# Predictions of a model fitted to DFT for materials that may not exist

Calculations on CsNbO2F2 in Pc with ML-r²SCAN yield an electronic permittivity of 3.32.
Calculations on Ba3Li6PuBeIn2O13 in P-3m1 with ML-r²SCAN yield an electronic permittivity of 4.05.